Estimates, from a fitted model

# ML-estimated polycrystalline shear modulus [GPa]; ML-estimated total thermal conductivity [W/(m K)]
Hf0.95Si3.05 = 94 26.0
ZrO0.0094N0.9257 = 158 72
Ba2MgSb2 = 17.9 0.95
SrMoSe4 = 12.7 1.49
Gd2SrFe2O7 = 73 3.47
In2Te2.9O0.1 = 11.8 0.74
GeC1.017Mg0.0006B0.0144 = 156 233
ZrTi2 = 36.1 16.3
diiron trisulfide = 37.9 5.1
Ga6As = 33.3 17.0
Ba0.92Ni4Sb4.02Sn7.98 = 40.8 18.9
PdGe2 (P6222) = 34.7 21.9
V0.94Fe0.06PO4 = 58 5.6
ErSc3(BO3)4 = 68 7.4
HoFe4Bi8 (No. 139) = 28.0 4.00
Cr2TlAl = 48.3 7.1
YP2H2 (No. 127) = 29.6 6.3
Nb4CoC3 = 124 21.4
GeC1.017B0.003P0.012 = 156 221
Nb2PdC = 75 18.0
vanadium digermanide = 107 10.2
SrZn3O4 = 45.8 3.53
GeGa2(AsO4)2 = 24.9 2.11
YO0.9Te0.1 (Fm-3m) = 75 17.5